A fitted model's guesses for materials that may not exist (not first-principles results):

[ML-r2SCAN] BaPd4Al8 in I4/mmm: R(550 nm) = 53.1 %
[ML-r2SCAN] Y2VSnC in #160: R(550 nm) = 45.9 %
[ML-r2SCAN] Ga8BW2N in #160: R(550 nm) = 53.0 %
[ML-r2SCAN] Ba2Pt3InZn4 in #115: R(550 nm) = 57.8 %
[ML-r2SCAN] Y2IrAu3Al4 in #136: R(550 nm) = 50.3 %
[ML-r2SCAN] PdAgZn3 in #11: R(550 nm) = 67.0 %
[ML-r2SCAN] SrYPd2 in #38: R(550 nm) = 50.5 %
[ML-r2SCAN] RhIrAs in #216: R(550 nm) = 50.5 %
[ML-r2SCAN] La8Ir2Pt in #71: R(550 nm) = 56.9 %
[ML-r2SCAN] MgCoRh2P in #123: R(550 nm) = 55.2 %
[ML-r2SCAN] InCu7Ni6Te2Ir in #67: R(550 nm) = 56.8 %
[ML-r2SCAN+rVV10] germanium phosphide in #166: R(550 nm) = 36.5 %
[ML-r2SCAN] HoGaSi in #194: R(550 nm) = 54.9 %
[ML-r2SCAN] PdInGe2 in #63: R(550 nm) = 68.0 %
[ML-r2SCAN] Th3Pt4 in #148: R(550 nm) = 48.3 %
[ML-r2SCAN] ordered LaIn0.5Ga3.5 in #115: R(550 nm) = 62.2 %